Surrogate-model predictions

estimated HSE06 run on HZO (HfZrO4) [Pc], W_Hf-Sc_Hf complex, ordered alloy phase finished: association energy (positive if bound) for neutral pair from neutral constituents = 2.97 eV
estimated HSE06 run on alpha-aluminium oxide, H_i-Cu_i complex finished: association energy (positive if bound) for Cu_i^3+ + H_i^+ ⇌ (Cu_i–H_i)^4+ = -0.96 eV
ML-HSE06 run on zinc-blende boron nitride, Si_N-Hf_B complex finished: association energy (positive if bound) for Hf_B^+ + Si_N^0 ⇌ (Hf_B–Si_N)^+ = 0.48 eV
ML-HSE06 run on cubic boron arsenide, Ni_i-K_B complex finished: association energy (positive if bound) for K_B^- + Ni_i^0 ⇌ (K_B–Ni_i)^- = 0.58 eV
ML-estimated HSE06 run on 2H-molybdenum(IV) sulfide, Si_Mo-P_S complex finished: association energy (positive if bound) for P_S^- + Si_Mo^- ⇌ (P_S–Si_Mo)^2- = -0.15 eV
ML-HSE06 run on calcium fluoride (CaF2) [Fm-3m], O_F-Cu_Ca complex finished: association energy (positive if bound) for Cu_Ca^- + O_F^- ⇌ (Cu_Ca–O_F)^2- = 0.23 eV
ML-predicted HSE06 run on silicon (Si), V_Si-F_Si complex finished: association energy (positive if bound) for F_Si^+ + V_Si^0 ⇌ (F_Si–V_Si)^+ = 3.4 eV
ML-predicted HSE06 run on wurtzite ZnO [P63mc], Ca on Zn's site next to Cl on O's site finished: association energy (positive if bound) for Ca_Zn^0 + Cl_O^+ ⇌ (Ca_Zn–Cl_O)^+ = -0.08 eV
ML-estimated HSE06 run on gallium antimonide (GaSb), Mn_i-Co_i complex finished: association energy (positive if bound) for Co_i^+ + Mn_i^0 + e⁻ ⇌ (Co_i–Mn_i)^0 = 0.36 eV
ML-estimated HSE06 run on monoclinic HfO2 [P21/c], Cu on Hf's site next to La on Hf's site finished: association energy (positive if bound) for neutral pair from neutral constituents = 1.47 eV
estimated HSE06 run on c-indium sesquioxide, W_In-W_In complex finished: association energy (positive if bound) for W_In^3+ + W_In^3+ + 2 e⁻ ⇌ (W_In–W_In)^4+ = -0.97 eV
surrogate HSE06 run on rutile titania [P4_2/mnm], Te_O-Ca_Ti complex finished: association energy (positive if bound) for EF = Ev + Eg/2 = 0.12 eV
ML-estimated HSE06 run on monoclinic zirconium oxide, In_Zr-F_O complex finished: association energy (positive if bound) for F_O^+ + In_Zr^- ⇌ (F_O–In_Zr)^0 = 0.48 eV
ML-predicted HSE06 run on indium(III) phosphide (InP), Ga_P-C_P complex finished: association energy (positive if bound) for n-type limit, EF = Ec = -0.3 eV
ML-predicted HSE06 run on α-beryllia, Cr_i-Ti_Be complex finished: association energy (positive if bound) for neutral pair from neutral constituents = 1.65 eV
ML-HSE06 run on beta-Ga2O3 [C2/m], N on O's site next to W on Ga's site finished: association energy (positive if bound) for N_O^0 + W_Ga^+ ⇌ (N_O–W_Ga)^+ = 1.28 eV